According to ML-HSE06 with spin–orbit coupling, the interface of GaSb with InP0.0625As0.9375, strained to InP (001) (remark: this method failed a lab check) has an electron barrier from the first layer into the second of -1.0 eV.